Crystal & Symmetry & Functional & Result \\
\hline
Na2WO4 & Fd-3m & ML-DFT-HSE06 & electronic dielectric constant 2.69 \\
CaMnF$_{5}$ & C2/c & ML-r2SCAN+U and HSE06 & electronic dielectric constant 2.15 \\
CaMnO$_{3}$ & Pnma & ML-DFT-HSE06 & electronic dielectric constant 6.95 \\
Al$_{4}$Ga$_{8}$Sb$_{9}$P$_{3}$ & C2/m & ML-DFT-HSE06 & electronic dielectric constant 11.7 \\
LuBi$_{3}$S$_{6}$ & R$\bar{3}$ & ML-DFT-HSE06 & electronic dielectric constant 8.4 \\
MgIn2O4 & P4122 & ML-DFT-HSE06 & electronic dielectric constant 3.70 \\
In$_{2}$CO & I$\bar{4}$2d & ML-DFT-r2SCAN & r2SCAN high-frequency relative permittivity 9.0 \\
Sr$_{2}$NiF$_{7}$ & P2$_{1}$/c & ML-r2SCAN+U and HSE06 & electronic dielectric constant 2.51 \\